Estimated by a model fitted to DFT

Task: estimate the ML-estimated r2SCAN+rVV10 result for Imma Zn2SnO4(001) [spinel (100)] on Pnma BaCeO3(010).
Answer: work of separation 1.85 J/m²

Task: estimate the ML-estimated r2SCAN+rVV10 result for cubic zinc selenide (111)B with a tetragonal tungsten disilicide (110) overlayer (remark: this method failed a lab check: work of separation).
Answer: work of separation 1.21 J/m²

Task: estimate the ML-estimated r2SCAN+rVV10 result for indium monoselenide (0001) [P6$_{3}$/mmc] with a rhombohedral gallium germanium telluride (0001) overlayer.
Answer: work of separation 0.26 J/m²

Task: estimate the ML-estimated r2SCAN+rVV10 result for P6/mmm YbSi2(10-11) on Pna21 ZnCl2(100) (remark: this method failed a lab check: work of separation).
Answer: work of separation 0.99 J/m²

Q: What does ML-estimated r2SCAN+rVV10 give for Fm-3m CdF2(110) on Pna21 ZnGeN2(100)?
A: The work of separation is 1.77 J/m².

Task: estimate the ML-estimated r2SCAN+rVV10 result for Rh(111) on Sn-ended Ti2SnC(0001) (211 MAX structure) (remark: this method has passed no lab check, and failed one on pairs that react).
Answer: work of separation 3.75 J/m²

Q: What does ML-estimated r2SCAN+rVV10 give for hexagonal lithium phosphide (0001) with a cubic lithium selenide (111) overlayer?
A: The work of separation is 1.02 J/m².

Q: What does ML-estimated r2SCAN+rVV10 give for cubic LaZn(110) with a cubic iridium(111) overlayer?
A: The work of separation is 4 J/m².

Task: estimate the ML-estimated r2SCAN+rVV10 result for cubic nickel disilicide (110) with a cubic gold(111) overlayer.
Answer: work of separation 2.27 J/m²

Q: What does ML-estimated r2SCAN+rVV10 give for Fm-3m Li3Sb(110) on P63/mmc BaNiO3(11-20)?
A: The work of separation is 1.62 J/m².

Q: What does ML-estimated r2SCAN+rVV10 give for hexagonal magnesium(0001) with a hexagonal ThNi$_{2}$(0001) overlayer?
A: The work of separation is 2.88 J/m².

Q: What does ML-estimated r2SCAN+rVV10 give for cubic titanium carbide (100) with an orthorhombic Cu$_{3}$Sn(001) overlayer?
A: The work of separation is 1.56 J/m².

Q: What does ML-estimated r2SCAN+rVV10 give for cubic silicon(100) with an orthorhombic zirconium monosilicide (001) overlayer (remark: this method failed a lab check: work of separation)?
A: The work of separation is 2.19 J/m².

Q: What does ML-estimated r2SCAN+rVV10 give for P63/mmc NiSb(10-10) on Pm-3m CoGa(111)?
A: The work of separation is 2.26 J/m².

Task: estimate the ML-estimated r2SCAN+rVV10 result for orthorhombic hafnium monosilicide (110) with a cubic niobium-tin(110) overlayer.
Answer: work of separation 4.51 J/m²

Q: What does ML-estimated r2SCAN+rVV10 give for cubic vanadium nitride (100) with a cubic trichromium silicide (100) overlayer?
A: The work of separation is 2.91 J/m².

Task: estimate the ML-estimated r2SCAN+rVV10 result for orthorhombic strontium hydride (011) with a hexagonal titanium(0001) overlayer (remark: this method failed a lab check: work of separation).
Answer: work of separation 2 J/m²

Q: What does ML-estimated r2SCAN+rVV10 give for Pnma NiGe(001) on I4/mmm Sr2TiO4(001) (remark: this method failed a lab check: work of separation)?
A: The work of separation is 0.96 J/m².

Task: estimate the ML-estimated r2SCAN+rVV10 result for aluminum(001)/barium oxide (110) (rock salt structure) (remark: this method failed a lab check: a work of adhesion's change between two substrates).
Answer: work of separation 1.45 J/m²

Q: What does ML-estimated r2SCAN+rVV10 give for orthorhombic zinc monoantimonide (010) with a rhombohedral cesium oxide (10$\bar{1}$4) overlayer?
A: The work of separation is 0.43 J/m².

Q: What does ML-estimated r2SCAN+rVV10 give for tetragonal rubidium azide (001) with a cubic lanthanum phosphide (100) overlayer?
A: The work of separation is 0.65 J/m².

Task: estimate the ML-estimated r2SCAN+rVV10 result for cobalt aluminide (110)/dimolybdenum nitride (101) (anti-anatase structure) (remark: this method has passed no lab check, and failed one on pairs that react).
Answer: work of separation 3.48 J/m²

Q: What does ML-estimated r2SCAN+rVV10 give for P42/mnm IrO2(100) on P42/mnm ZnF2(110) (remark: this method failed a lab check: work of separation)?
A: The work of separation is 1.75 J/m².

Task: estimate the ML-estimated r2SCAN+rVV10 result for Pnma Ca2Ge(100) on Pnma SrCaGe(100).
Answer: work of separation 1.55 J/m²